Surrogate-model predictions for real and hypothetical materials

Within ML-r2SCAN, RuNi3Hf2Si4 (P-4m2, no. 115) is found to have a DOS at the Fermi level of 0.272 per eV per atom.

Within ML-r2SCAN, Ga6FeY2 (Fm-3m, no. 225) is found to have a DOS at the Fermi level of 0.309 per eV per atom.